{"formula": "amorphous Ag69Ba20Zr11 oxide", "xc": "ML-r2SCAN with HSE06's shift", "remark": "a learned potential made the glass; this method failed a lab check", "estimated Eg (Tauc) [eV]": 2.3}
{"formula": "amorphous Te75Ge19Sb6", "xc": "ML-r2SCAN with HSE06's shift", "remark": "a learned potential made the glass; this method failed a lab check", "estimated Eg (Tauc) [eV]": 0.6}
{"formula": "amorphous Si0.71Ba0.29O0.93N0.52", "xc": "ML-r2SCAN with HSE06's shift", "remark": "a learned potential made the glass; this method failed a lab check", "estimated Eg (Tauc) [eV]": 4.8}
{"formula": "amorphous SiO2-Al2O3-SrO (molar ratio 63.3:13:23.7)", "xc": "ML-r2SCAN with HSE06's shift", "remark": "a learned potential made the glass; this method failed a lab check", "estimated Eg (Tauc) [eV]": 6.4}
{"formula": "amorphous Se49P26W25", "xc": "ML-r2SCAN with HSE06's shift", "remark": "a learned potential made the glass; this method failed a lab check", "estimated Eg (Tauc) [eV]": 1.7}
{"formula": "amorphous Te54Al32S14", "xc": "ML-r2SCAN with HSE06's shift", "remark": "a learned potential made the glass; this method failed a lab check", "estimated Eg (Tauc) [eV]": 1.2}
{"formula": "amorphous Sb51Ge28Ga14S7", "xc": "ML-r2SCAN with HSE06's shift", "remark": "a learned potential made the glass; this method failed a lab check", "estimated Eg (Tauc) [eV]": 0.3}
{"formula": "amorphous Se78As12S10", "xc": "ML-r2SCAN with HSE06's shift", "remark": "a learned potential made the glass; this method failed a lab check", "estimated Eg (Tauc) [eV]": 1.5}
{"formula": "amorphous Ge31Si26Se28Te15", "xc": "ML-r2SCAN with HSE06's shift", "remark": "a learned potential made the glass; this method failed a lab check", "estimated Eg (Tauc) [eV]": 0.9}
{"formula": "amorphous Si0.55B0.45O1.12N0.44", "xc": "ML-r2SCAN with HSE06's shift", "remark": "a learned potential made the glass; this method failed a lab check", "estimated Eg (Tauc) [eV]": 5.5}
{"formula": "amorphous HfO2-SiO2-Al2O3 (molar ratio 92.3:5.1:2.6)", "xc": "ML-r2SCAN with HSE06's shift", "remark": "a learned potential made the glass; this method failed a lab check", "estimated Eg (Tauc) [eV]": 5.5}
{"formula": "amorphous Te44Ge39Hf17", "xc": "ML-r2SCAN with HSE06's shift", "remark": "a learned potential made the glass; this method failed a lab check", "estimated Eg (Tauc) [eV]": 0.8}